Estimates, from a fitted model

# ML-estimated energy gap [electron-volts]
Sr2GeSe2S2, 2.65
RbZnAgS2, 2.89
Cd0.6Mg0.4S, 3.34
Nb1.3Sb0.7Sn2O7, 2.68
MgSnSb2, 0.69
Cu0.88Ag0.1AlTe2, 2.16
Ag1.9Li0.1GeTe3, 0.28
CaTi(PO4)2, 3.44